Estimates, from a fitted model

For each compound: ML-estimated fundamental gap [eV]; ML-estimated isotropic shear modulus [GPa]; ML-estimated formation enthalpy [eV/atom]; ML-estimated highest optical phonon frequency [cm⁻¹]
Tl2SnAs1.99Ag0.01S6, 1.7, 13, -0.35, 368
Al0.06Ga0.94P, 2.3, 54, -0.53, 409
CuGa0.62Fe0.38O2, 1.9, 53, -1.5, 728
H1.85F0.15, 12.3, 1.8, -0.08, 3539
Er2S2.8Se0.2, 2.7, 36, -2.3, 342
NaNdSc2In2S8, 2.1, 26, -1.6, 375
Tb(CuS)3, 1.6, 34, -1.0, 326
Cs0.69Rb0.31PbI3, 1.9, 6.3, -1.1, 121
K2HfO3, 5.1, 27, -2.8, 677
RuSe1.86Ca0.04, 0.9, 90, -0.60, 291
Co0.45Mg2.55P2O8, 4.5, 60, -2.8, 1153
Ta2Ni3S7.85O0.15, 0.8, 29, -0.8, 470
Mn0.2Fe0.8Si2, 0.58, 120, -0.32, 509
GdLiS2, 3.4, 30, -2.1, 321
Al0.95In0.05As0.4Sb0.6, 1.6, 34, -0.37, 367
Ge0.03Ga0.97Sb, 0.67, 33, -0.20, 236